Estimates, from a fitted model

# ML-estimated static dielectric constant; ML-estimated Debye characteristic temperature [kelvins]; ML-estimated band gap [eV]; ML-estimated bulk modulus [gigapascals]
Nd2SiO5 13.2 420 5.95 110
BiZrNbO6 65 400 3.09 120
Ga2CaP2O7 7.7 390 5.64 62
PbZr0.8Te0.2O3 76 310 3.39 90
SnCaGeO5 [C2/c] 14.7 460 4.41 110
Ba1.92Ce0.04Nd0.04Mg0.95Zn0.05Ge2O7 8.8 370 5.16 80
Sr0.01Er0.99MoO3 16.3 440 1.35 170
ErB3O6 8.7 620 7.06 160
CoSr3Se3O10 9.4 330 3.23 62
Y3B2As5 17.5 330 0.74 80
Sr2Ce0.018HoBi0.03Nb0.97O6.036 29.0 440 3.66 140
NiV2CaO7 9.7 450 2.05 79
CuLu2O4 16.1 360 1.64 150
K2MgO4Sn 8.8 410 4.06 75
Ba12Be17O29 13.1 420 5.71 100
EuBr2 7.9 160 3.53 29
MgK4As2 8.9 190 1.13 17
KNbCS 13.6 360 1.24 75
Ta2SmF13 6.1 240 7.27 27
PdTi2Nd2O9 26.1 460 2.29 160
Ba0.3Sr1.7CuCl2O2 9.3 310 2.05 62